Q: What does ML-r2SCAN+rVV10 with HSE06 band edges give for P6₃/mmc MnTe(0001) deposited on P6₃/mmc WSe₂(0001)?
A: The valence-band offset (MnTe minus WSe₂) is -0.5 eV.

Q: What does ML-r2SCAN+rVV10 with HSE06 band edges give for R-3m RbLaO₂(10-14) deposited on P6₃/mmc MoTe₂(0001)?
A: The valence-band offset (RbLaO₂ minus MoTe₂) is -0.2 eV.

Q: What does ML-r2SCAN+rVV10 with HSE06 band edges give for Pmc2₁ AlInN₂(110) [wurtzite (10-10)] deposited on Fd-3m Si(100), lattice match 2?
A: The valence-band offset (AlInN₂ minus Si) is -1.8 eV.

Q: What does ML-r2SCAN+rVV10 with HSE06 band edges give for P-42₁m AgYTe₂(001) deposited on P4₂/mnm SnO₂(100)?
A: The valence-band offset (AgYTe₂ minus SnO₂) is 3.3 eV.

Q: What does ML-r2SCAN+rVV10 with HSE06 band edges give for R-3m NaLuS₂(0001) deposited on I-42d CuGaSe₂(103)?
A: The valence-band offset (NaLuS₂ minus CuGaSe₂) is 0.5 eV.

Q: What does ML-r2SCAN+rVV10 with HSE06 band edges give for I41/amd ZrSiO4(110) on P2/c YTaO4(010)?
A: The valence-band offset (ZrSiO₄ minus YTaO₄) is -0.3 eV.

Task: estimate the ML-r2SCAN+rVV10 with HSE06 band edges result for I-42d CuAlTe₂(001) deposited on F-43m CdSe(100).
Answer: valence-band offset (CuAlTe₂ minus CdSe) 1.0 eV

Q: What does ML-r2SCAN+rVV10 with HSE06 band edges give for P6₃/mmc InGaO₃(10-12) deposited on Fd-3m La₂Zr₂O₇(110)?
A: The valence-band offset (InGaO₃ minus La₂Zr₂O₇) is -0.9 eV.